Machine-learning estimates, not calculations

[ML-r2SCAN+rVV10] P-3m1 Ta2C(01-11) on P63/mmc Dy(0001): work of separation = 3.06 J/m²
[ML-r2SCAN+rVV10] film of CoGe2(110) [Cmce] on BaNb4O6(100) [P4/mmm]: work of separation = 2.74 J/m²
[ML-r2SCAN+rVV10] Ta(110) on top of LiTaO3(11−20) (remark: this method failed a lab check: a work of adhesion's change between two substrates): work of separation = 2.62 J/m²
[ML-r2SCAN+rVV10] P42/mnm MgH2(100) on C2/m Ga2O3(100): work of separation = 1.08 J/m²